Rough figures, taken from calculations and perturbed at random

Crystal & Space group & System & Functional & Remark & Result \\
\hline
alpha-quartz SiO2 & P3221 & B on Si's site & approximate HSE06 & - & transition level above valence band (+1/0) 0.56 eV \\
beta-Ga$_{2}$O$_{3}$ & - & Li replacing Ga neighboring Li replacing Ga & approximate HSE06 & - & transition level above valence band (-1/-3) 1.89 eV \\
ordered Hf$_{0.5}$Zr$_{0.5}$O$_{2}$ & #7 & Ti replacing Hf, ordered arrangement of the alloy atoms & approximate HSE06 & - & transition level above valence band (-1/-2) 5.69 eV \\
C & Fd-3m & Be on C's site next to a vacancy of C & approximate HSE06 & - & transition level above valence band (+1/0) 0.06 eV \\
InGaZnO4 & P2/m & Li on Zn's site next to a vacancy of In, an ordered alloy & approximate HSE06 & Li_Zn–v_In(+1) can rearrange into a lower defect; the host may rearrange around Li_Zn–v_In(+1); a lower state of Li_Zn–v_In(+1) may be missing; Li_Zn–v_In(0) can rearrange into a lower defect; the host may rearrange around Li_Zn–v_In(0); Li_Zn–v_In can rearrange into a lower defect & transition level above valence band (+1/0) 0.04 eV \\
monoclinic HfO$_{2}$ & - & Y replacing Hf neighboring a vacant O site & approximate HSE06 & - & transition level above valence band (+1/0) 3.69 eV \\
alpha-Al2O3 & R-3c & Zn on Al's site next to Zn on Al's site & approximate HSE06 & - & transition level above valence band (+1/0) 0.47 eV \\
bixbyite In2O3 & Ia-3 & C on O's site next to Sn on In's site & approximate HSE06 & C_O–Sn_In(+7) has rearranged away from the named sites; C_O–Sn_In(+7) may not be converged; C_O–Sn_In(+5) may not be converged & transition level above valence band (+7/+5) 0.44 eV \\
AlN & - & Ca replacing Al neighboring Hf replacing Al & approximate HSE06 & - & transition level above valence band (+2/+1) -0.71 eV \\
Si & - & substitutional N atom neighboring a substitutional Sn atom & approximate HSE06 & - & transition level above valence band (+1/0) 0.84 eV \\
m-ZrO$_{2}$ & - & Al replacing Zr neighboring Mg replacing Zr & approximate HSE06 & the host may rearrange around Al_Zr–Mg_Zr(-1) & transition level above valence band (-1/-3) 2.39 eV \\
wurtzite GaN & P63mc & As on N's site next to Zn on Ga's site & approximate HSE06 & As_N–Zn_Ga(+3) can rearrange into a lower defect; As_N–Zn_Ga can rearrange into a lower defect & transition level above valence band (+3/+1) 0.04 eV \\
beta-Si3N4 & P63/m & P on Si's site next to a vacancy of Si & approximate HSE06 & the host may rearrange around P_Si–v_Si(0); the host may rearrange around P_Si–v_Si(-1); P_Si–v_Si can rearrange into a lower defect & transition level above valence band (0/-1) 1.51 eV \\
4H-SiC & #186 & Be replacing Si neighboring the F interstitial & approximate HSE06 & the host may rearrange around Be_Si–F_i(+1); Be_Si–F_i can rearrange into a lower defect & transition level above valence band (+1/0) 0.18 eV \\
α-CaF$_{2}$ & - & H interstitial neighboring the H interstitial & approximate HSE06 & - & transition level above valence band (+2/0) 4.09 eV \\
hexagonal La$_{2}$O$_{3}$ & - & Zr replacing La neighboring a vacant La site & approximate HSE06 & - & transition level above valence band (-2/-3) 5.06 eV \\